Machine-learning estimates, not calculations

wurtzite AlN (P63mc), Al on N's site next to Mg on Al's site; ML-predicted HSE; binding energy (positive if they attract) (Al_N(0) + Mg_Al(-1) → Al_N–Mg_Al(-1)) 0.06 eV
IGZO (InGaZnO4) (P2/m), lithium-selenium pair (Li_i–Se_O), alloy with ordered site occupancy; ML-HSE; binding energy (positive if they attract) (Se_O(+2) + Li_i(+1) → Se_O–Li_i(+3)) -0.36 eV
2H-tungsten disulfide (P63/mmc), beryllium-selenium pair (Be_i–Se_S); estimated HSE; binding energy (positive if they attract) (between neutral defects) 0.03 eV
monoclinic hafnium oxide, tantalum-beryllium pair (Ta_Hf–Be_Hf); ML-estimated HSE; binding energy (positive if they attract) (Be_Hf(-2) + Ta_Hf(-1) → Be_Hf–Ta_Hf(-3)) -0.13 eV
α-Al2O3 (R-3c), Be on Al's site next to Ge on Al's site; surrogate HSE; binding energy (positive if they attract) (Fermi level at the valence band's top) -0.49 eV
indium phosphide (InP), sodium-silver pair (Na_i–Ag_In); ML-estimated HSE; binding energy (positive if they attract) (Ag_In(-2) + Na_i(+1) → Ag_In–Na_i(-1)) 0.85 eV
cubic Y2O3 (Ia-3), Al on Y's site next to interstitial Cu; estimated HSE; binding energy (positive if they attract) (Fermi level at the conduction band's bottom) 0.5 eV
CuAu-I ordered InGaAs2 (P-4m2), Ba on In's site next to Ba on In's site, an ordered alloy; estimated HSE; binding energy (positive if they attract) (Fermi level at the conduction band's bottom) -0.22 eV
rutile germanium dioxide (P42/mnm), potassium-fluorine pair (K_i–F_i); ML-estimated HSE; binding energy (positive if they attract) (F_i(+1) + K_i(+1) → F_i–K_i(+2)) 0.04 eV
h-boron nitride, gallium-iron pair (Ga_B–Fe_B); ML-estimated HSE; binding energy (positive if they attract) (Fe_B(-1) + Ga_B(-1) → Fe_B–Ga_B(-2)) -0.17 eV
zinc-blende GaAs (F-43m), Zn on Ga's site next to interstitial O; ML-HSE; binding energy (positive if they attract) (Zn_Ga(-1) + O_i(0) → Zn_Ga–O_i(-1)) 0.03 eV
zircon-type ZrSiO4, vacancy-chlorine pair (Vac_Zr–Cl_O); ML-HSE; binding energy (positive if they attract) (Fermi level at mid-gap) 3.08 eV